Approximate values from a learned model for known or invented materials (not calculations)

Calculations on Cu₂B₂SeS₃ in C2 (at 300 K) with ML-r²SCAN yield a κ_lat (grain size 100 nm) of 3.7 W/mK.
With ML-r²SCAN, we obtain for Ge₃MoO₉ in P1 (at 300 K) a κ_lat (grain size 100 nm) of 1.9 W/mK.
Calculations on GaZnCe₃S₇ in P6₃ (at 300 K) with ML-r²SCAN yield a κ_lat (grain size 100 nm) of 1.1 W/mK.
Calculations on GaTe in C2/m (at 300 K) with ML-r²SCAN+rVV10 yield a κ_lat (grain size 100 nm) of 3.0 W/mK.
With ML-r²SCAN, we obtain for Rb3AsS3 in P213 (at 300 K) a κ_lat (grain size 100 nm) of 0.34 W/mK.
With ML-r²SCAN, we obtain for YBa₃SeClO₁₁ in P-1 (at 300 K) a κ_lat (grain size 100 nm) of 1.2 W/mK.
With ML-r²SCAN, we obtain for C₇H₁₃CoN₁₂ in P-1 (at 300 K) a κ_lat (grain size 100 nm) of 2.0 W/mK.
Calculations on AlYZn₃Te₆ in R3m (at 300 K) with ML-r²SCAN yield a κ_lat (grain size 100 nm) of 2.0 W/mK.
With ML-r²SCAN+rVV10, we obtain for GaInTc₂Te₄ in I-4 (at 300 K) a κ_lat (grain size 100 nm) of 1.8 W/mK.
With ML-r²SCAN, we obtain for Co₃KO₅ in C2/c (at 300 K) a κ_lat (grain size 100 nm) of 16 W/mK.
Calculations on Sc₂CuAuO₄ in P-6m2 (at 300 K) with ML-r²SCAN yield a κ_lat (grain size 100 nm) of 9 W/mK.
With ML-r²SCAN, we obtain for breathing pyrochlore Cr₄GaCuS₈ (at 300 K) a κ_lat (grain size 100 nm) of 6 W/mK.
Calculations on LiCsBrCl in P-1 (at 300 K) with ML-r²SCAN+rVV10 yield a κ_lat (grain size 100 nm) of 0.5 W/mK.
With ML-r²SCAN, we obtain for Zn₂KCsF₆ in P6₃/mmc (at 300 K) a κ_lat (grain size 100 nm) of 1.4 W/mK.
Calculations on IrLiRb₂H₆ in P-3m1 (at 300 K) with ML-r²SCAN yield a κ_lat (grain size 100 nm) of 2.4 W/mK.
With ML-r²SCAN+rVV10, we obtain for Bi₂TeSeF₂ in Amm2 (at 300 K) a κ_lat (grain size 100 nm) of 1.1 W/mK.
With ML-r²SCAN, we obtain for SrBaC₃ in P2₁/m (at 300 K) a κ_lat (grain size 100 nm) of 2.1 W/mK.
Calculations on ScCu₂O₆As in Pnma (at 300 K) with ML-r²SCAN yield a κ_lat (grain size 100 nm) of 2.7 W/mK.
Calculations on zinc fluoride in P4₂/mnm (at 300 K) with ML-r²SCAN+U yield a κ_lat (grain size 100 nm) of 7 W/mK.
Calculations on TiSc₄O₈ in C2/m (at 300 K) with ML-r²SCAN yield a κ_lat (grain size 100 nm) of 6 W/mK.
With ML-r²SCAN+rVV10, we obtain for AlMnY₃S₇ in P6₃ (at 300 K) a κ_lat (grain size 100 nm) of 1.3 W/mK.
With ML-r²SCAN+U, we obtain for PtNi₃Mg₃O₈ in R-3m (at 300 K) a κ_lat (grain size 100 nm) of 8 W/mK.
Calculations on V₅Ca₃Li₄Sb₃S₄O₃₆ in P4₂nm (at 300 K) with ML-r²SCAN+U yield a κ_lat (grain size 100 nm) of 1.2 W/mK.
With ML-r²SCAN, we obtain for SnScCuS₃ in Cmcm (at 300 K) a κ_lat (grain size 100 nm) of 1.3 W/mK.